Estimates for ideal, clean interfaces

| crystal | functional | remark | work of separation [J m⁻²] |
|---|---|---|---|
| trigonal zirconium ditelluride (0001)/bcc tantalum(100) stack | ML-predicted r²SCAN+rVV10 | - | 2 |
| tetragonal niobium phosphide (101)/rhombohedral KDyS$_2$(10-14) stack | ML-predicted r²SCAN+rVV10 | this method failed a lab check: work of separation | 1 |
| tetragonal ditungsten boride (001)/hexagonal technetium(0001) stack | ML-predicted r²SCAN+rVV10 | - | 5.9 |
| orthorhombic copper germanium telluride (101)/AlB2-type ThNi$_2$(0001) stack | ML-predicted r²SCAN+rVV10 | - | 2.7 |
| P63/mmc Os(0001) on P6/mmm TaB2(0001) | ML-predicted r²SCAN+rVV10 | - | 6.1 |
| monoclinic CuAl(001)/cubic niobium monoxide (110) stack | ML-predicted r²SCAN+rVV10 | - | 2.6 |
| hexagonal holmium(0001)/cubic zirconium dodecaboride (100) stack | ML-predicted r²SCAN+rVV10 | - | 4.1 |
| lanthanum(001)/PdCoO$_2$(01−11) (delafossite type) stack | ML-predicted r²SCAN+rVV10 | this method has passed no lab check, and failed one on pairs that react | 3.9 |